Approximate values from a learned model for materials that may not exist

Mg3Pt on amorphous Al2O3 with 2 O/nm² between them by ML-DFT (r2SCAN) (remark: a learned potential made the glass; this method failed a lab check) => effective workfunction Φ_eff 3.51 eV
La2Cu2Si2B (C2/m) by ML-DFT (r2SCAN) => plasma frequency 2.99 eV
RbKAs2S4 (C2) by ML-r2SCAN and r2SCAN+rVV10 => static εr 7.6
NiCu3Te8 (R-3m) by ML-r2SCAN+rVV10 => plasma frequency 4.38 eV
R-3m NaInS2(10-11) on Fm-3m CaF2(111) by ML-r2SCAN+rVV10 (remark: this method failed a lab check) => work of separation W_sep 0.35 J/m2
amorphous La76Si24 oxynitride with 12% N by an ML model of a learned potential => ρ 5.55 g/cm^3
ZrNbN3 (Pbam) by ML-DFT (r2SCAN) => electronic part of the relative permittivity at the r²SCAN level 13.2
Ca2SnO4(010) (Pbam)/MnPS3(001) (C2/m) interface by ML-r2SCAN+rVV10 with HSE06 band edges => valence band offset Ev(film) − Ev(substrate) 0.11 eV
PbTiO3 (Cm) by ML-DFT (r2SCAN) => effective mass of electrons 1.39 mₑ
Cr3V (Cmmm) by ML-DFT (r2SCAN) => estimated bandgap 0.00 eV
Bi(01-12) contact to ML SnS2 by ML-r2SCAN+rVV10 => unrelaxed W_sep 0.34 J/m2
TaYZrOx glass (Ta:Y:Zr = 50:33:17) by ML-r2SCAN with HSE06's shift (remark: a learned potential made the glass; this method failed a lab check) => estimated Tauc optical gap 4.90 eV
BaCa/amorphous HfO2 interface by ML-DFT (r2SCAN) (remark: a learned potential made the glass; this method failed a lab check) => effective workfunction Φ_eff 3.23 eV
Au2RhIr (I-4m2) by ML-DFT (r2SCAN) => estimated bandgap 0.00 eV
C13H9BrO (P-1) by ML-r2SCAN+rVV10 => estimated bandgap 2.62 eV
GaAsP (R3m) by ML-hybrid DFT (HSE06) => estimated bandgap 1.29 eV